Estimated by a model fitted to DFT

When an orthorhombic Pb3O4(100)/monoclinic HfO2(10-1) stack is calculated with ML-estimated r2SCAN+rVV10, the work of separation (WoS) is 1.03 J/m2.

When Pnma MoGe2(101) on P-62m Pt2Ge(10-10) is calculated with ML-estimated r2SCAN+rVV10, the work of separation (WoS) is 3.14 J/m2.

We ran ML-estimated r2SCAN+rVV10 on a bcc Nb(100)/β′-TaRu(111) stack and found that its work of separation (WoS) is 4.71 J/m2.

When P63/mmc Co(10-11) on Fm-3m KCl(100) is calculated with ML-estimated r2SCAN+rVV10 (remark: this method failed a lab check: work of separation), the work of separation (WoS) is 0.6 J/m2.

We ran ML-estimated r2SCAN+rVV10 on a bcc Na(110)/cubic Ir3Ge7(100) stack and found that its work of separation (WoS) is 1.45 J/m2.

We ran ML-estimated r2SCAN+rVV10 on Fm-3m Al(111) on Fd-3m ScNi2(110) and found that its work of separation (WoS) is 3.81 J/m2.

When a tetragonal FePt(100)/orthorhombic Co2Si(100) stack is calculated with ML-estimated r2SCAN+rVV10, the work of separation (WoS) is 5.14 J/m2.

When a cubic TaC(100)/cubic ThN(100) stack is calculated with ML-estimated r2SCAN+rVV10, the work of separation (WoS) is 2.08 J/m2.

When a cubic TiW(110) [bcc (110)]/orthorhombic Sb2S3(100) stack is calculated with ML-estimated r2SCAN+rVV10 (remark: this method failed a lab check: work of separation), the work of separation (WoS) is 3.06 J/m2.

We ran ML-estimated r2SCAN+rVV10 on an AuCu3-type TmIn3(100)/orthorhombic LaRh(010) stack and found that its work of separation (WoS) is 1.89 J/m2.

We ran ML-estimated r2SCAN+rVV10 on a tetragonal CdZnTe2(100) [zincblende (110)]/rock-salt KF(100) stack and found that its work of separation (WoS) is 0.24 J/m2.

When a cubic CoSi2(110)/hexagonal Ta4AlC3(0001) stack is calculated with ML-estimated r2SCAN+rVV10, the work of separation (WoS) is 4.55 J/m2.

When a cubic CsPbCl3(100)/cubic ZnS(100) stack is calculated with ML-estimated r2SCAN+rVV10, the work of separation (WoS) is 0.7 J/m2.

When a Td-WTe2(001)/hexagonal NbSe2(0001) stack is calculated with ML-estimated r2SCAN+rVV10, the work of separation (WoS) is 0.39 J/m2.

When Pm-3m TiIr3(110) on P63/mcm Hf5Si3(10-10) is calculated with ML-estimated r2SCAN+rVV10, the work of separation (WoS) is 6.08 J/m2.

We ran ML-estimated r2SCAN+rVV10 on a hexagonal Hf(0001)/hexagonal Nb2GaC(0001) stack and found that its work of separation (WoS) is 5.03 J/m2.

We ran ML-estimated r2SCAN+rVV10 on Fm-3m Al(110) on F-43m TbNiSb(110) (remark: this method failed a lab check: work of separation) and found that its work of separation (WoS) is 1.81 J/m2.

When an oP10-CrB4(101)/cubic YIr2(100) stack is calculated with ML-estimated r2SCAN+rVV10, the work of separation (WoS) is 4.11 J/m2.

When a hexagonal Tm(0001)/rhombohedral BaSiF6(11-20) stack is calculated with ML-estimated r2SCAN+rVV10 (remark: this method failed a lab check: work of separation), the work of separation (WoS) is 1.17 J/m2.

We ran ML-estimated r2SCAN+rVV10 on a hexagonal VP(10-10)/tetragonal CsN3(100) stack (remark: this method failed a lab check: work of separation) and found that its work of separation (WoS) is 0.25 J/m2.

We ran ML-estimated r2SCAN+rVV10 on Pnnm CuSe2(101) on I4/mmm Pt2Si(100) and found that its work of separation (WoS) is 1.18 J/m2.

When Ca(001)/SrSnO3(001) is calculated with ML-estimated r2SCAN+rVV10 (remark: this method failed a lab check: a work of adhesion's change between two substrates), the interfacial cleavage energy is 2.72 J/m2.

When a cubic Ta3Al2C(100)/rhombohedral B(01-12) stack is calculated with ML-estimated r2SCAN+rVV10 (remark: this method failed a lab check: work of separation), the work of separation (WoS) is 4.36 J/m2.

When a hcp Os(0001)/hexagonal Nb3Te4(10-10) stack is calculated with ML-estimated r2SCAN+rVV10, the work of separation (WoS) is 2.29 J/m2.